Approximate values: calculated results with some random noise added.

We consider a Σ17(410) cobalt grain boundary with fluorine atoms occupying interstices 1 and 3, for which the approximate r2SCAN segregation energy per defect is -2.6 eV.
Note on the Cu Σ19(116) GB with S_i at site 1, S_Cu at the loose site and V_Cu at the tight site: segregation energy per defect with approximate r2SCAN is -0.5 eV.
What does approximate HSE06 (Ansatz, on a learned potential's structure, mesh ang: 24) give for the segregation energy per defect of a Σ3(112) W grain boundary co-doped with H at interstitial position 1 and Si on the large-volume W site (3-fold cell)? about 0.0 eV.
The predicted segregation energy per defect for the Ru (10-15) grain boundary with S at interstitial site 2, using approximate r2SCAN (Ansatz, on a learned potential's structure, grain ang: 19, mesh ang: 50, relaxed ang: 10), is about -1.90 eV.
Result for the Ru (10-11) grain boundary with O at interstitial site 2, approximate HSE06 (Ansatz, on a learned potential's structure, coarse mesh) level, segregation energy per defect: about -1.06 eV.
For the Ru (10-11) GB with interstitial O (site 1, 2× supercell), the segregation energy per defect expected from approximate r2SCAN (Ansatz, on a learned potential's structure, coarse mesh) is -0.8 eV.
The segregation energy per defect that approximate HSE06 (Ansatz, on a learned potential's structure, mesh ang: 32) assigns to a Σ5(210) grain boundary in Cu with S in hole 1 is about -1.1 eV.
The approximate r2SCAN segregation energy per defect for the Ru (21-30) grain boundary with O at interstitial site 2 is -2.26 eV.
The approximate r2SCAN (VASP, on a learned potential's structure, cutoff ev: 450, mesh ang: 32) result for the segregation energy per defect of the Σ5(210) CSL boundary of Cu (cell enlarged 2-fold) hosting C in interstitial cavity 3 is -1.20 eV.
The approximate r2SCAN prediction for the segregation energy per defect of a (10-11) grain boundary in Ru with interstitial O at site 2 and substitutional O at the tight site is -2.10 eV.
The entry for a (10-11) grain boundary in Ru with C at interstitial sites 1 and 3 records the approximate HSE06 (VASP, on a learned potential's structure, coarse mesh) segregation energy per defect as -0.36 eV.
